Estimates for ideal, clean interfaces

ML-predicted r2SCAN+rVV10 gives a Nb3Si2(110) (P4/mbm)/Gd2BiO2(101) (I4/mmm) junction a work of separation of 2.31 J/m^2.
ML-predicted r2SCAN+rVV10 predicts that a FePt(101) (P4/mmm)/CuInSe2(101) (I-42d) junction (remark: this method failed a lab check: work of separation) has a work of separation of 1.6 J/m^2.
ML-predicted r2SCAN+rVV10 gives a Mg(10-11) (P63/mmc)/K2Te(110) (Fm-3m) junction (remark: this method failed a lab check: work of separation) a work of separation of 0.53 J/m^2.
ML-predicted r2SCAN+rVV10 predicts that Pm-3m Ni3Si(110) on Fm-3m TiN(100) has a work of separation of 2.8 J/m^2.
ML-predicted r2SCAN+rVV10 gives an IrO2(100) (P42/mnm)/LaP(100) (Fm-3m) junction (remark: this method failed a lab check: work of separation) a work of separation of 2.2 J/m^2.
ML-predicted r2SCAN+rVV10 gives Fm-3m KCl(110) on F-43m CdTe(110) a work of separation of 0.49 J/m^2.
ML-predicted r2SCAN+rVV10 predicts that Pd(111) on rutile-structured GeO2(101) (remark: this method failed a lab check: a work of adhesion's change between two substrates) has a work of separation of 1.29 J/m^2.
ML-predicted r2SCAN+rVV10 gives Fe(110) on BaWO4(101) (remark: this method failed a lab check: a work of adhesion's change between two substrates) a work of separation of 0.62 J/m^2.